Estimates for ideal, clean interfaces

surrogate r2SCAN+rVV10 run on Zn(0001)/Sc2Si2O7(110) (remark: this method failed a lab check: a work of adhesion's change between two substrates) finished: separation work = 0.42 J/m^2
surrogate r2SCAN+rVV10 run on Zr(0001)/KMgF3(110) (remark: this method failed a lab check: a work of adhesion's change between two substrates) finished: separation work = 0.96 J/m^2
surrogate r2SCAN+rVV10 run on orthorhombic PtGe2(010)/orthorhombic TiB(101) junction finished: ideal work of separation (W_sep) = 3.58 J/m^2
surrogate r2SCAN+rVV10 run on Pnma SrRuO3(010) on Pm-3m SrTiO3(100) (remark: this method failed a lab check: work of separation) finished: ideal work of separation (W_sep) = 3.08 J/m^2
surrogate r2SCAN+rVV10 run on cubic BN(110)/hexagonal ZnS(10-10) [4H polytype] junction finished: ideal work of separation (W_sep) = 0.54 J/m^2
surrogate r2SCAN+rVV10 run on cubic GaSb(110)/cubic Mg3NF3(100) junction finished: ideal work of separation (W_sep) = 0.39 J/m^2
surrogate r2SCAN+rVV10 run on cubic SrCl2(110)/cubic Rb2Te(110) junction finished: ideal work of separation (W_sep) = 0.4 J/m^2
surrogate r2SCAN+rVV10 run on CoAl(110)/Cu2O(111) (remark: this method failed a lab check: a work of adhesion's change between two substrates) finished: separation work = 2.4 J/m^2
surrogate r2SCAN+rVV10 run on tetragonal ZnGa2Se4(100)/tetragonal ZnGeP2(100) junction finished: ideal work of separation (W_sep) = 1.51 J/m^2
surrogate r2SCAN+rVV10 run on hexagonal AlB2(10-12)/orthorhombic BaGeO3(001) junction (remark: this method failed a lab check: work of separation) finished: ideal work of separation (W_sep) = 1.1 J/m^2
surrogate r2SCAN+rVV10 run on cubic Ac(111)/tetragonal HfO2(100) junction (remark: this method failed a lab check: work of separation) finished: ideal work of separation (W_sep) = 1.58 J/m^2
surrogate r2SCAN+rVV10 run on CoAl(110)/YF3(001) (remark: this method failed a lab check: a work of adhesion's change between two substrates) finished: separation work = 0.67 J/m^2
surrogate r2SCAN+rVV10 run on P4/mmm SrNb4O6(001) on Pm-3m NiAl(110) finished: ideal work of separation (W_sep) = 1.5 J/m^2
surrogate r2SCAN+rVV10 run on I4/mmm NbGa3(112) on Fm-3m Cu(111) finished: ideal work of separation (W_sep) = 2.96 J/m^2
surrogate r2SCAN+rVV10 run on Ccce AuSn4(001) on Im-3m Mo(110) finished: ideal work of separation (W_sep) = 2.76 J/m^2
surrogate r2SCAN+rVV10 run on Pm-3m ThRh3(100) on Pm-3m ErMg(110) finished: ideal work of separation (W_sep) = 4.24 J/m^2